| Crystal | Functional | Remark | Valence band step from the second layer to the first layer [eV] |
|---|---|---|---|
| β-(InxGa1−x)2O3 (x = 0.25)–β-Al1.25In0.25Ga0.5O3 heterointerface on β-In0.25Ga1.75O3(001) | an ML model of a dielectric-dependent hybrid with spin–orbit coupling | this method failed a lab check | 0.28 |
| β-AlGaO3–β-(AlxIn1−x)2O3 (x = 0.75) heterointerface on β-Ga2O3(010) | an ML model of a dielectric-dependent hybrid with spin–orbit coupling | this method failed a lab check | 0.24 |